CuTe$_{2}$Cl in #64 by ML-r²SCAN → hole mass 1.22 mₑ
NH$_{4}$Zn(HCO$_{2}$)$_{3}$ in #173 by ML-r2SCAN+rVV10 → predicted band gap E$_{g}$ 5.26 eV
dinickel phosphide/silicon(111) contact by ML-r²SCAN → energy per unit interface area 0.34 J m⁻²
Ba3CoSb2O9 in P63/mmc by ML-r2SCAN+U → hole mass 5.8 mₑ